Machine-learning estimates for known or invented materials:

[ML-DFT-r2SCAN] trigonal AlAu6Y2 (No. 164): plasma frequency ω_p = 4.9 eV
[ML-DFT-r2SCAN] orthorhombic Ir2Sm (No. 71): plasma frequency ω_p = 3.2 eV